Approximate values from a learned model for possibly hypothetical materials (not calculations).

In0.3125Ga0.6875As0.5P0.5/In0.3125Al0.5Ga0.1875P on GaAs(001) was studied in ML-HSE06 with spin–orbit coupling (remark: this method failed a lab check), where its VBO (first layer relative to the second layer) equals 0.53 eV.